Rough figures, taken from calculations and perturbed at random

- m-hafnium dioxide, interstitial F atom adjacent to a substitutional La impurity at the Hf site (F_i–La_Hf): approximate HSE (remark: the host may rearrange around La_Hf–F_i(+1); a lower state of La_Hf–F_i(+1) may be missing; the host may rearrange around La_Hf–F_i(0)) (0/+) defect level below the bottom of the conduction band 5.52 eV
- 4H-SiC (P63mc), As on Si's site next to Mg on Si's site: approximate HSE binding energy E_b for (As_Si-Mg_Si)^0 formed from As_Si^+ + Mg_Si^- (> 0 is attractive) 0.21 eV
- monoclinic zirconium oxide (P2_1/c), vacancy on the O sublattice adjacent to a substitutional Ca impurity at the Zr site (V_O–Ca_Zr): approximate HSE binding energy E_b for (Ca_Zr-V_O)^0 formed from Ca_Zr^2- + V_O^2+ (> 0 is attractive) 2.12 eV
- hexagonal gallium mononitride, N self-interstitial adjacent to a substitutional Si impurity at the Ga site (N_i–Si_Ga): approximate HSE (0/+) defect level below the bottom of the conduction band 1.61 eV